* La2Si3O9 (space group Pbcn), (110) facet: ML-RPBE DFT (RPBE) adsorption energy for O* 2.23 eV
* Li3CN (space group Pm-3m): ML-PBEsol ρ(300 K) 17.9 micro-ohm cm
* Mg4Zn5In6SnSb6 (space group Immm): ML-r2SCAN incompressibility 46.1 GPa
* a-Si48Te38S8Sb6: ML-r²SCAN with HSE06's shift (remark: a learned potential made the glass; this method failed a lab check) predicted Tauc bandgap Eg 1.11 eV